Predictions of a model fitted to DFT for materials that may not exist

| compound | method | remark | result |
|---|---|---|---|
| junction between KNbO3 and LaSc0.25Y0.75O3, coherently strained to (001)-oriented PbHfO3 | an ML model of a dielectric-dependent hybrid+SOC | this method failed a lab check | band offset CBM(LaSc0.25Y0.75O3) − CBM(KNbO3) 3.60 eV |
| junction between KNbO3 and NaTaO3, coherently strained to (001)-oriented K0.5Na0.5Ta0.25Nb0.75O3 | an ML model of a dielectric-dependent hybrid+SOC | this method failed a lab check | band offset CBM(NaTaO3) − CBM(KNbO3) 1.05 eV |